Surrogate-model predictions

Pm-3n V3Si(111) on P63/mmc InGaO3(0001) | estimated r²SCAN+rVV10 (remark: this method failed a lab check: work of separation) | interfacial work of separation 2.8 J/m^2
cubic Cu3VS4 (100) grown on cubic AgCl (100) | estimated r²SCAN+rVV10 | interfacial work of separation 0.9 J/m^2
orthorhombic Pd3Te2 (010) grown on cubic PtP2 (110) | estimated r²SCAN+rVV10 (remark: this method failed a lab check: work of separation) | interfacial work of separation 2.1 J/m^2
tetragonal ZrS (001) grown on tetragonal CuAl2 (110) | estimated r²SCAN+rVV10 | interfacial work of separation 0.7 J/m^2